compound & space group & functional & plasma frequency ωp [eV] \\
\hline
Rh2Ni2In2TiTa & P2/m, #10 & ML-r²SCAN & 2.91 \\
Pd6Ca5Ge6 & I-43d, #220 & ML-r²SCAN & 3.03 \\